Machine-learning estimates, not calculations

We ran ML-predicted r²SCAN+rVV10 on magnesium (0001) grown on RbSmSe$_2$ (10$\bar{1}$4) (remark: this method failed a lab check: work of separation) and found that its interface separation energy is 0.5 J/m2.